Values estimated by a neural network for possibly hypothetical materials.

VHfBr6 in R3; ML-r2SCAN+U+rVV10 shifted to the HSE06 gap; birefringence (λ = 589 nm): 0.080
AlSrSiH in P3m1; ML-r2SCAN meta-GGA; vt: 3.78 km/s